Neural-network predictions for known or invented materials:

Q: What does ML-r²SCAN shifted to the HSE06 gap give for AuCdF4 [I4/mcm]?
A: The refractive index at 589 nm (along c) is 1.8.

Q: What does ML-r²SCAN shifted to the HSE06 gap give for Cd2ZnF6 [#64]?
A: The refractive index at 589 nm (along c) is 1.6.

Q: What does ML-r²SCAN shifted to the HSE06 gap give for Be3Sc2O5F2 [#139]?
A: The refractive index at 589 nm (along c) is 1.8.

Task: estimate the ML-r²SCAN shifted to the HSE06 gap result for Cs2BrGa9 [#119].
Answer: refractive index at 589 nm (along c) 5.0

Q: What does ML-r²SCAN shifted to the HSE06 gap give for Ca2SiO3Cl2 [I4/m]?
A: The refractive index at 589 nm (along c) is 1.7.

Task: estimate the ML-r²SCAN shifted to the HSE06 gap result for Cs6UO6 [#148].
Answer: refractive index at 589 nm (along c) 1.9

Q: What does ML-r²SCAN+rVV10 shifted to the HSE06 gap give for Cs4GeS4 [#137]?
A: The refractive index at 589 nm (along c) is 2.0.

Task: estimate the ML-r²SCAN+U shifted to the HSE06 gap result for Mg17Ta2CoP2O28 [#18].
Answer: refractive index at 589 nm (along c) 1.8